Surrogate-model predictions

When Ni2Si(100) deposited on TaS3(10-1) is calculated with ML-predicted r2SCAN+rVV10, the work of separation is 1.45 J/m2.
We ran ML-predicted r2SCAN+rVV10 on a CuZn(110) coating on B-terminated aluminium diboride-structured NbB2(0001) (remark: this method has passed no lab check, and failed one on pairs that react) and found that its work of separation is 2.8 J/m2.